These calculated values have been blurred a little, so none is exact

Task: estimate the approximate HSE06 result for a nearest-neighbor pair of a Mg atom occupying a Ti site and a Mg_Ti substitution in anatase TiO2 (remark: the host may rearrange around Mg_Ti–Mg_Ti(-1)).
Answer: thermodynamic charge transition level (-1/-4) from the valence band 1.37 eV

Q: What does approximate HSE06 give for Be on Ga's site next to C on O's site in beta-Ga2O3 (remark: Be_Ga–C_O(+5) has rearranged away from the named sites; Be_Ga–C_O(+5) may not be converged)?
A: The transition level above valence band (+5/+3) is 2.35 eV.

Q: What does approximate HSE06 give for Al in place of one Si atom next to Bi substituting for Si in diamond cubic Si (Fd-3m)?
A: The neutral binding energy is 1.36 eV.

Q: What does approximate HSE06 give for the N_O-V_O complex in α-Al2O3?
A: The ε(+4/+3) − E_V is 0.44 eV.

Task: estimate the approximate HSE06 result for N in place of one O atom next to a Cu_i interstitial in monoclinic HfO2 (remark: the host may rearrange around N_O–Cu_i(+6); N_O–Cu_i(+6) may not be converged; N_O–Cu_i(+5) may not be converged).
Answer: +6/+5 level, VBM-referenced 0.49 eV

Q: What does approximate HSE06 give for a complex of S replacing a C atom and Si in place of one C atom in 4H-SiC (P63mc)?
A: The binding energy associated with S_C(0) + Si_C(0) → S_C–Si_C(0) is 0.06 eV.

Task: estimate the approximate HSE06 result for an empty C lattice site paired with a single O atom replacing C at nearest-neighbour distance in C (Fd-3m).
Answer: fixed-charge binding energy for O_C(0) + v_C(0) → O_C–v_C(0) 5.25 eV

Q: What does approximate HSE06 give for the Li_Al-Y_Al pair in w-AlN?
A: The binding energy of the complex formed via Li_Al(-1) + Y_Al(0) → Li_Al–Y_Al(-1) is 0.58 eV.